{"formula": "Cs2ScTe3O12", "sg": "R-3m", "xc": "ML-r2SCAN", "plasma energy ħω_p [eV]": 0.99}
{"formula": "Sc5AsS5", "sg": "C2/m", "xc": "ML-r2SCAN", "ρ(300 K) [micro-ohm cm]": 24.5}
{"formula": "Ir3Hf–amorphous HfSiO4 interface", "xc": "ML-r2SCAN", "remark": "a learned potential made the glass; this method failed a lab check", "WF_eff [eV]": 4.57}
{"formula": "Pd9Tl2Sb", "sg": "I4mm", "case": "(100) slab", "xc": "an ML model of the study of adsorption in HSE06 (starting from r2SCAN's structures)", "adsorption energy E_ads of C at the HSE06 level [eV]": 2.69}